Ag4GaTeS2 in P2/m / ML-r2SCAN+rVV10 / Drude plasma frequency 3.0 eV
Cr6MnFe in I4/m / ML-r2SCAN meta-GGA / Drude plasma frequency 2.1 eV
Nb2InSiPt2 in P-62m, #189 / ML-r2SCAN meta-GGA / Drude plasma frequency 2.6 eV
La4Pd12Zn intermetallic in Im-3m, #229 / ML-r2SCAN meta-GGA / Drude plasma frequency 3.3 eV
Li2CuPd3Pt4 in P-3m1 / ML-r2SCAN meta-GGA / Drude plasma frequency 5.7 eV
Mn2Si9Al in P4/mmm, #123 / ML-r2SCAN meta-GGA / Drude plasma frequency 2.6 eV
Ca2Pt3Ge2 in C2/m / ML-r2SCAN meta-GGA / Drude plasma frequency 3.7 eV
HfMn2Zn6Ga6 intermetallic in Cmcm, #63 / ML-r2SCAN meta-GGA / Drude plasma frequency 3.1 eV
Sc6NbTe2 in P-62m / ML-r2SCAN meta-GGA / Drude plasma frequency 1.7 eV
MgZnAuIn intermetallic in F-43m, #216 / ML-r2SCAN meta-GGA / Drude plasma frequency 8.0 eV
Ti7VIn7Co2Ni14 in R3m, #160 / ML-r2SCAN meta-GGA / Drude plasma frequency 2.1 eV
Ca2Co2In2C (calcium cobalt indium carbide) in C2/m, #12 / ML-r2SCAN meta-GGA / Drude plasma frequency 2.8 eV
Co5Ti intermetallic in Pmmn, #59 / ML-r2SCAN meta-GGA / Drude plasma frequency 3.8 eV
LiPtTe (lithium platinum telluride) in F-43m, #216 / ML-r2SCAN meta-GGA / Drude plasma frequency 5.8 eV
U2Ni2Mg in P4/mbm / ML-r2SCAN meta-GGA / Drude plasma frequency 2.0 eV
ZrGeCu2 in Pmmn, #59 / ML-r2SCAN meta-GGA / Drude plasma frequency 3.2 eV
Y3Fe4 intermetallic in I4/mmm, #139 / ML-r2SCAN meta-GGA / Drude plasma frequency 2.3 eV
La2Pd5Zn5 intermetallic in Pmm2, #25 / ML-r2SCAN meta-GGA / Drude plasma frequency 4.1 eV
HfVZn2 intermetallic in R-3m, #166 / ML-r2SCAN meta-GGA / Drude plasma frequency 2.6 eV
Zr3PN6 in Cmc21, #36 / ML-r2SCAN meta-GGA / Drude plasma frequency 2.1 eV
YRhSi3 (yttrium rhodium silicide) in I4mm, #107 / ML-r2SCAN meta-GGA / Drude plasma frequency 4.3 eV
SrAg3Ga2 intermetallic in P6/mmm, #191 / ML-r2SCAN meta-GGA / Drude plasma frequency 5.6 eV
Ru4Cu2Sn7 intermetallic in C2/m, #12 / ML-r2SCAN meta-GGA / Drude plasma frequency 2.6 eV
Sr2MgIr2 intermetallic in Immm, #71 / ML-r2SCAN meta-GGA / Drude plasma frequency 3.9 eV